Neural-network predictions for real and hypothetical materials:

Calculations on Co2P2O7 (C2/c) (at 300 K) with ML-r2SCAN yield a percentage of lattice thermal conductivity from wave-like tunnelling of 20.0.